Crystal; Symmetry; Functional; Permittivity at 633 nm (ε2)
O4Po3; Pm-3n, #223; ML-DFT (r2SCAN); 2.2